Machine-learning estimates, not calculations

ML-estimated HSE06 hybrid DFT gives Bi on C's site next to Re on C's site in C in Fd-3m (remark: shallow levels aren't counted) a transition level above valence band (+1/0) of 3.37 eV.
ML-predicted HSE06 hybrid DFT predicts that a Be–Ti defect pair (Be_Al–Ti_Al) in α-aluminium oxide has a binding energy (positive if they attract) (Be_Al(-1) + Ti_Al(+1) → Be_Al–Ti_Al(0)) of 0.77 eV.
ML-estimated HSE06 hybrid DFT gives a Mo–Fe defect pair (Mo_Zr–Feᵢ) in monoclinic zirconium oxide (remark: shallow levels aren't counted) a transition level above valence band (+5/+4) of 1.09 eV.
surrogate HSE06 hybrid DFT gives a Sb–F defect pair (Sb_Si–Fᵢ) in 4H-carborundum a binding energy (positive if they attract) (Sb_Si(+1) + F_i(-1) → Sb_Si–F_i(0)) of 0.6 eV.
ML-estimated HSE06 hybrid DFT predicts that Ca on Zr's site next to interstitial Hf in HfZrO4 in Pc (an ordered alloy) has a binding energy (positive if they attract) (between neutral defects) of 7.84 eV.
surrogate HSE06 hybrid DFT predicts that a Li–Te defect pair (Li_Si–Te_Si) in Si (elemental silicon) has a binding energy (positive if they attract) (Fermi level at mid-gap) of 1.92 eV.
ML-estimated HSE06 hybrid DFT predicts that a P–Zn defect pair (P_Al–Zn_Al) in AlN (aluminium nitride) has a binding energy (positive if they attract) (P_Al(0) + Zn_Al(-1) → P_Al–Zn_Al(-1)) of 0.28 eV.
ML-HSE06 hybrid DFT predicts that a Br–Ta defect pair (Br_O–Ta_Sn) in rutile stannic oxide (remark: shallow levels aren't counted) has a transition level above valence band (+4/+2) of 0.02 eV.
ML-predicted HSE06 hybrid DFT predicts that a vacancy–Li defect pair (V_Si–Liᵢ) in sinoite (disilicon dinitride oxide) has a binding energy (positive if they attract) (Fermi level at mid-gap) of 4.1 eV.
ML-HSE06 hybrid DFT gives an As–Ge defect pair (As_La–Ge_La) in hexagonal lanthanum(III) oxide in P-3m1 (remark: shallow levels aren't counted) a transition level above valence band (-1/-3) of 3.82 eV.
estimated r2SCAN meta-GGA predicts that Laᵢ migration in SiGe in F-43m (ordered zinc-blende, charge state +1) has a migration barrier of 1.6 eV.
surrogate r2SCAN meta-GGA gives Au migration by the interstitial mechanism in CdTe in F-43m (zinc-blende, charge -1) a migration barrier of 0.75 eV.
estimated HSE06 hybrid DFT gives Zn on Ge's site next to interstitial Li in diamond-cubic Ge in Fd-3m a binding energy (positive if they attract) (Fermi level at the conduction band's bottom) of 0.71 eV.
ML-predicted HSE06 hybrid DFT predicts that a Mo–Mn defect pair (Mo_B–Mnᵢ) in BN (boron nitride) in F-43m has a binding energy (positive if they attract) (between neutral defects) of 2.25 eV.
ML-estimated r2SCAN meta-GGA gives Ta migration by the interstitial mechanism in Ga2O3 in C2/m (β-phase, charge +2) a migration barrier of 1.38 eV.
ML-estimated HSE06 hybrid DFT gives a Ni–vacancy defect pair (Ni_Hf–V_Hf) in o-hafnium dioxide in Pca2₁ (remark: shallow levels aren't counted) a transition level above valence band (-2/-3) of 2.18 eV.
ML-estimated HSE06 hybrid DFT gives an In–C defect pair (In_Ga–Cᵢ) in GaN (gallium(III) nitride) a binding energy (positive if they attract) (In_Ga(0) + C_i(0) → In_Ga–C_i(0)) of 0.06 eV.
ML-predicted HSE06 hybrid DFT predicts that a S–Zn defect pair (S_O–Zn_Ge) in α-quartz germanium oxide in P3₁21 has a binding energy (positive if they attract) (between neutral defects) of 3.06 eV.
ML-HSE06 hybrid DFT gives a Sc–Te defect pair (Sc_Si–Te_N) in beta-trisilicon tetranitride (remark: shallow levels aren't counted) a transition level above valence band (+2/+1) of 0.73 eV.
ML-predicted HSE06 hybrid DFT predicts that an Ag–Nb defect pair (Ag_Ti–Nb_Ti) in rutile titania in P4₂/mnm has a binding energy (positive if they attract) (Ag_Ti(-3) + Nb_Ti(+1) → Ag_Ti–Nb_Ti(-2)) of 0.21 eV.
estimated HSE06 hybrid DFT gives an As–I defect pair (As_Si–I_O) in α-quartz silicon dioxide (remark: shallow levels aren't counted) a transition level above valence band (+2/+1) of 2.58 eV.
surrogate HSE06 hybrid DFT gives Na on Al's site next to P on As's site in zinc-blende AlAs in F-43m a binding energy (positive if they attract) (between neutral defects) of 0.46 eV.
ML-estimated HSE06 hybrid DFT gives a F–P defect pair (F_P–P_In) in InP (indium(III) phosphide) a binding energy (positive if they attract) (F_P(+1) + P_In(+1) → F_P–P_In(+2)) of 1.7 eV.
estimated HSE06 hybrid DFT predicts that an Ag–Lu defect pair (Ag_Al–Lu_La) in rhombohedral lanthanum aluminum oxide in R-3c (remark: shallow levels aren't counted) has a transition level above valence band (+2/+1) of 0.15 eV.